ML estimates for known or invented materials (not simulated directly)

* CaSc2O4 (calcium scandate) (Fd-3m): ML-r²SCAN static k value 15.3
* Mg2SnSiP4 (I-4), Al(Mg), at the defect's most favorable μ limit: ML-r2SCAN with HSE06 band edges (remark: further charges may be stable) E_form (EF at midgap) 0.22 eV
* Ti4TaRu5 (102) (P4/mmm): ML-r²SCAN WF 4.10 eV
* amorphous Si43Ba41Al16 oxynitride with 36% N: ML-r²SCAN (remark: a learned potential made the glass) static dielectric constant ε0 12.0
* Ca2AuPt (Fm-3m): ML-r²SCAN plasma frequency 6.16 eV
* Si6Ru5Zn (Cmmm): ML-r²SCAN estimated energy band gap 0.00 eV
* CsBa2PaS5 (013) (Immm): ML-r2SCAN+rVV10 specific surface energy 0.52 J m⁻²
* LaPtSb (P213): ML-r²SCAN shear modulus μ 21.4 GPa
* interface between Mg(0001) and ScB2(10−11): ML-r2SCAN+rVV10 (remark: this method failed a lab check) interfacial cleavage energy 1.84 J m⁻²
* trigonal La2O2Se(0001)/cubic La2O3(110) stack: ML-r2SCAN+rVV10 (remark: this method failed a lab check) work of separation (WoS) 1.21 J m⁻²
* P42/mnm MgF2(100) on P63/mmc WSe2(0001): ML-r2SCAN+rVV10 with HSE06 band edges VBM of MgF2 relative to WSe2 -6.22 eV
* YSrSi4 (C2221): ML-r²SCAN bulk modulus B 72 GPa